Cs3P2Sc [Ibam, No. 72]
functional: ML-r2SCAN+rVV10
CBM effective mass: 0.51 mₑ